Compound & Symmetry & Method & Result \\
\hline
NpTeSe$_3$ & #6 & ML-hybrid DFT (HSE06) & predicted electronic band gap 0.48 eV \\
Ta3Al2 & P4/mbm & ML-DFT (r2SCAN) & room-temperature resistivity 15.8 μΩ-cm \\